amorphous Sb21Ge17Se62 | ML-r2SCAN+D3 (remark: a learned potential made the glass) | estimated band gap (tail states excluded): 1.69 eV
a-Sb₃₇Si₁₇As₅S₄₁ | ML-r2SCAN+D3 (remark: a learned potential made the glass) | estimated band gap (tail states excluded): 1.55 eV